Machine-learning estimates, not calculations

{"formula": "Fd-3m LaRh2(100) on P63/mmc Mg(10-10)", "xc": "ML-predicted r²SCAN+rVV10", "work of separation per unit area [J m⁻²]": 2.5}
{"formula": "Pm-3m TiIr3(100) on Fm-3m BaO(100)", "xc": "ML-predicted r²SCAN+rVV10", "remark": "this method failed a lab check: work of separation", "work of separation per unit area [J m⁻²]": 2.1}
{"formula": "hexagonal ZrB2(11-20) on top of TaN(10-11) (P-6m2)", "xc": "ML-predicted r²SCAN+rVV10", "work of separation per unit area [J m⁻²]": 4.1}
{"formula": "tetragonal Pr2O2Te(101) on top of cubic CsCl(110)", "xc": "ML-predicted r²SCAN+rVV10", "work of separation per unit area [J m⁻²]": 0.4}
{"formula": "cubic YPd3(111) on top of trigonal CaMg2As2(0001)", "xc": "ML-predicted r²SCAN+rVV10", "remark": "this method failed a lab check: work of separation", "work of separation per unit area [J m⁻²]": 1.6}
{"formula": "rhombohedral KLaTe2(11-20) on top of tetragonal Sr2ZnN2(001)", "xc": "ML-predicted r²SCAN+rVV10", "work of separation per unit area [J m⁻²]": 0.6}
{"formula": "P4/mbm Nb3B2(111) on Fm-3m YN(100)", "xc": "ML-predicted r²SCAN+rVV10", "remark": "this method failed a lab check: work of separation", "work of separation per unit area [J m⁻²]": 2}
{"formula": "orthorhombic Nb3B4(001) on top of trigonal SnSe2(0001)", "xc": "ML-predicted r²SCAN+rVV10", "remark": "this method failed a lab check: work of separation", "work of separation per unit area [J m⁻²]": 3}
{"formula": "Pm-3m ZrIr3(111) on P3121 GeO2(10-10)", "xc": "ML-predicted r²SCAN+rVV10", "remark": "this method failed a lab check: work of separation", "work of separation per unit area [J m⁻²]": 3.4}
{"formula": "rhombohedral ZnPdF6(01-12) on top of hexagonal AlN(11-20)", "xc": "ML-predicted r²SCAN+rVV10", "work of separation per unit area [J m⁻²]": 2.7}
{"formula": "pyrite-type PdAs2(100) on top of cubic TbHg(100)", "xc": "ML-predicted r²SCAN+rVV10", "work of separation per unit area [J m⁻²]": 3.1}
{"formula": "cubic FeCo(110) on top of hexagonal Nb2GaC(0001)", "xc": "ML-predicted r²SCAN+rVV10", "work of separation per unit area [J m⁻²]": 5.1}